Machine-learning estimates, not calculations

According to ML-predicted HSE06, the 1NN complex of the Ga_Hf substitutional defect with interstitial Be in Hf0.5Zr0.5O2 in hafnia's polar orthorhombic form, with Hf and Zr in alternate (001) planes (remark: shallow levels aren't counted) has a transition level above valence band (+2/+1) of 0.4 eV. At the ML-r2SCAN level, interstitial Ru with charge +1 in GaN [P63mc] (wurtzite) shows a migration barrier of 1.12 eV. At the ML-HSE06 level, Na occupying one Ti site and the Li_Ti substitutional defect on neighbouring sites in anatase TiO2 (remark: shallow levels aren't counted) shows a transition level for 0/-1 relative to the VBM of 1.22 eV. According to ML-estimated r2SCAN, interstitial Mg in charge state 0 in SiC [P63mc] (4H) has a migration barrier of 2.18 eV. According to ML-r2SCAN, Sn(i)^+2 in orthorhombic Si2N2O has a diffusion barrier of 0.92 eV. At the estimated HSE06 hybrid DFT level, a pair made of Sc at the Hf position and vanadium in an interstitial position in ferroelectric orthorhombic HfO2 shows an association energy for Sc_{Hf} (q = -1) + vanadium_{i} (q = -3) ⇌ (Sc_{Hf}–vanadium_{i}) (q = -4) (> 0 is attractive) of -0.17 eV. At the ML-HSE06 level, the nearest-neighbour configuration of interstitial Fe and a single Na interstitial in low quartz (SiO2) (remark: shallow levels aren't counted) shows a position of the +3/+2 level above the VBM of 0.73 eV. At the surrogate r2SCAN level, Lu in interstitial configuration, q = +1 in diamond shows a migration barrier of 3.24 eV. According to ML-predicted HSE06, a single N interstitial and the H_i defect side by side in wurtzite AlN has a binding energy (positive if they attract) (H_i(+1) + N_i(-1) → H_i–N_i(0)) of 2.5 eV. According to ML-estimated HSE06, the Fe-on-Al substitution and an extra Na atom between lattice sites on neighbouring sites in alpha-Al2O3 [R-3c] has a stabilization energy of the pair in Fe_Al(0) + Na_i(+1) → Fe_Al–Na_i(+1) of 0.15 eV. According to ML-predicted HSE06, an Ag_Si substitution next to a Sn_Si substitution in Si-I has a binding energy of the pair in charge state +1 of 0.34 eV. At the ML-predicted HSE06 level, the Sr_Ge substitutional defect next to Y occupying one Ge site in alpha-quartz GeO2 shows a charge-neutral pair binding energy of -0.26 eV. According to ML-estimated HSE06, an empty Ga lattice site as a nearest neighbour of Li on the Ga sublattice in β-Ga2O3 [C2/m] (remark: shallow levels aren't counted) has a location of ε(-1/-2) above the valence band edge of 2.06 eV. At the ML-predicted r2SCAN level, interstitial N diffusion in ZrO2 [P21/c] (monoclinic, charge -1) shows a kinetic barrier to long-range diffusion of 2.01 eV. According to ML-HSE06, a germanium atom occupying a gallium site paired with tantalum substituting for gallium in In0.5Ga0.5As, with In and Ga in alternate (001) planes (the real alloy is mostly random) (remark: shallow levels aren't counted) has a position of the +2/+1 level above the VBM of 0.35 eV. At the surrogate HSE06 level, Hf atom at an interstitial site carrying total charge +1 in BeO [P63mc] (wurtzite) shows a hopping barrier for long-range diffusion of 1.8 eV.